compound & space group & method & hole mass [m₀] \\
\hline
monoclinic C$_8$H$_{12}$N$_2$O$_5$ & Pm & ML-r2SCAN+rVV10 & 6.6 \\
triclinic Ca$_2$Ga$_3$Fe$_2$AsO$_{12}$ & P$\bar{1}$ & ML-r2SCAN+U & 9.8 \\
orthorhombic CuPtRhS$_4$ & Imma & ML-r2SCAN & 1.59 \\
monoclinic BaCr(SiO$_4$)$_2$ & C2/m & ML-r2SCAN+U & 2.72 \\
monoclinic InTlBr$_6$ & C2 & ML-r2SCAN+U+rVV10 & 2.06 \\
tetragonal AgV$_2$O$_4$ & I4$_1$/a & ML-r2SCAN+U & 3.6 \\
tetragonal Rb$_2$CrCl$_5$ & P4/mmm & ML-r2SCAN+U & 2.74 \\
tetragonal SiTaO$_4$ & I4$_1$md & ML-r2SCAN & 2.40 \\
orthorhombic CsAu$_2$AsS$_4$ & I222 & ML-r2SCAN+rVV10 & 0.92 \\
monoclinic Sc$_3$(TeO$_3$)$_2$(TeO$_4$) & P2$_1$ & ML-r2SCAN & 7.3 \\
orthorhombic SrCuPuS$_3$ & Cmcm & ML-r2SCAN & 1.80 \\
orthorhombic Ni$_5$SiO$_4$(BO$_3$)$_2$ & Pmc2$_1$ & ML-r2SCAN+U & 3.5 \\
monoclinic La$_2$Hf$_2$O$_5$Te$_2$ & P2 & ML-r2SCAN+rVV10 & 0.63 \\
monoclinic SrCuSbTe$_3$ & P2$_1$/m & ML-r2SCAN+rVV10 & 0.90 \\
orthorhombic CaTi$_4$N$_6$ & Cmcm & ML-r2SCAN & 1.01 \\
triclinic Ta$_7$NbC$_4$O$_{28}$ & P$\bar{1}$ & ML-r2SCAN+rVV10 & 8.4 \\
V2Se9 & C2/c & ML-r2SCAN+rVV10 & 4.6 \\
Sb(N3)3 & R-3 & ML-r2SCAN+rVV10 & 2.56 \\
monoclinic KCr$_3$S$_5$ & C2/m & ML-r2SCAN & 3.13 \\
monoclinic Ag$_2$SrCeS$_4$ & P2/m & ML-r2SCAN & 0.83 \\
rhombohedral NaTmS$_2$ & R$\bar{3}$m & ML-r2SCAN+rVV10 & 0.95 \\
orthorhombic SrZn$_7$Pb$_8$O$_{24}$ & Pnma & ML-r2SCAN & 3.5 \\
orthorhombic Ba$_2$PdO$_4$ & Pbam & ML-r2SCAN & 2.27 \\
monoclinic ScGaCuAg$_2$F$_{10}$ & C2/c & ML-r2SCAN & 16.7 \\